Machine-learning estimates for materials that may not exist (not calculations).

With ML-r2SCAN meta-GGA, we obtain for monoclinic GaAl (P2_1/m, #11) a bulk modulus K of 74 GPa.
Calculations on tetragonal Mg5In2Ag3SnBi10 (P4/mmm, #123) with ML-r2SCAN meta-GGA yield a bulk modulus K of 46.0 GPa.
Calculations on triclinic Cs2Ba2Cd5Ge2Te9S3 (P-1, #2) with ML-r2SCAN+rVV10 yield a bulk modulus K of 23.3 GPa.
With ML-r2SCAN meta-GGA, we obtain for rhombohedral Ca5Co4In (R3m, #160) a bulk modulus K of 33.9 GPa.
Calculations on tetragonal Ba3Lu2O5S (P4/mmm, #123) with ML-r2SCAN meta-GGA yield a bulk modulus K of 86 GPa.
With ML-r2SCAN meta-GGA, we obtain for rhombohedral MnNi3Rh4 (R-3m, #166) a bulk modulus K of 216 GPa.
With ML-r2SCAN meta-GGA, we obtain for tetragonal SrAu4Sn6 (I-42m, #121) a bulk modulus K of 67 GPa.
With ML-r2SCAN meta-GGA, we obtain for CsNaAl2Si2 (I4mm) a bulk modulus K of 28.1 GPa.
Calculations on triclinic MnMo15O24 (P1, #1) with ML-r2SCAN meta-GGA yield a bulk modulus K of 191 GPa.
Calculations on cubic TaCr2 (Fd-3m, #227) with ML-DFT-LDA yield a bulk modulus K of 278 GPa.
Calculations on monoclinic barium hexafluorosilicate (C2/c, #15) with ML-r2SCAN+rVV10 yield a bulk modulus K of 56 GPa.
Calculations on orthorhombic Eu2Ta2O7 (Cmcm, #63) with ML-r2SCAN meta-GGA yield a bulk modulus K of 157 GPa.
Calculations on tetragonal AlRhF6 (P4/nmm, #129) with ML-r2SCAN+U yield a bulk modulus K of 96 GPa.
Calculations on Cs5Ba2S3 (Amm2) with ML-r2SCAN+rVV10 yield a bulk modulus K of 10.3 GPa.
With ML-r2SCAN meta-GGA, we obtain for AuOsO3 (F-43m) a bulk modulus K of 180 GPa.
Calculations on orthorhombic Ca2In3Sn3 (Pmmm, #47) with ML-r2SCAN meta-GGA yield a bulk modulus K of 46.0 GPa.
Calculations on trigonal Ta4SiC2P (P3, #143) with ML-r2SCAN meta-GGA yield a bulk modulus K of 246 GPa.
With ML-r2SCAN meta-GGA, we obtain for cubic Nb14V2Ni7C5 (Fd-3m, #227) a bulk modulus K of 228 GPa.
Calculations on orthorhombic CsAs2Cl7 (Pnma, #62) with ML-r2SCAN meta-GGA yield a bulk modulus K of 8.2 GPa.
Calculations on rhombohedral LaZr2Sc4Zn4Pt2 (R-3m, #166) with ML-r2SCAN meta-GGA yield a bulk modulus K of 89 GPa.
With ML-r2SCAN meta-GGA, we obtain for tetragonal CaY3Cu4Sn4S8 (P4mm, #99) a bulk modulus K of 70 GPa.
Calculations on tetragonal Dy2V3Si5 (P4/mmm, #123) with ML-r2SCAN meta-GGA yield a bulk modulus K of 131 GPa.
Calculations on CoGeTeO6 (P21/c) with ML-r2SCAN+U yield a bulk modulus K of 173 GPa.
Calculations on tetragonal NdTiGe (P4/nmm, #129) with ML-r2SCAN meta-GGA yield a bulk modulus K of 80 GPa.